Machine-learning estimates, not calculations

[surrogate hybrid DFT (HSE06)] o-HfO2 [Pca21], beryllium interstitial adjacent to lanthanum substituting for hafnium: binding energy (positive if they attract) (Fermi level at the conduction band's bottom) = 0.32 eV
[ML-predicted hybrid DFT (HSE06)] 4H-SiC, chlorine substituting for carbon adjacent to chlorine substituting for carbon (remark: shallow levels aren't counted): transition level above valence band (+2/+1) = 2.24 eV
[estimated hybrid DFT (HSE06)] α-Al2O3, gallium substituting for aluminum adjacent to barium substituting for aluminum: binding energy (positive if they attract) (Ba_Al(+2) + Ga_Al(0) → Ba_Al–Ga_Al(+2)) = 0.28 eV